Estimated by a model fitted to DFT

ML-predicted r2SCAN predicts that aluminum hopping between interstitial positions in monoclinic HfO2 [P21/c, no. 14] (q = +1) has a migration barrier of 2.54 eV.
ML-estimated r2SCAN predicts that antimony hopping between interstitial positions in zinc-blende AlAs [F-43m, no. 216] (q = +1) has a migration barrier of 0.98 eV.
estimated r2SCAN predicts that tungsten hopping between interstitial positions in α-quartz GeO2 [P3121, no. 152] (q = 0) has a migration barrier of 1.65 eV.
ML-r2SCAN predicts that aluminum hopping between interstitial positions in ordered zinc-blende Si0.5Ge0.5 [F-43m, no. 216] (q = +3) has a migration barrier of 0.92 eV.